# Surrogate-model predictions for known or invented materials (not first-principles results)

ML-HSE06 with spin–orbit coupling run on CdSe0.0625S0.9375/Al0.75In0.25As heterojunction, coherently strained to (001)-oriented In0.625Al0.375As (remark: this method failed a lab check) finished: VBO (CdS0.9375Se0.0625 relative to In0.25Al0.75As) = -1.08 eV
ML-HSE06 with spin–orbit coupling run on Ge0.375Si0.625/Cd0.5625Zn0.4375S heterojunction, coherently strained to (110)-oriented Ge (remark: this method failed a lab check) finished: VBO (Si0.625Ge0.375 relative to Zn0.4375Cd0.5625S) = 1.68 eV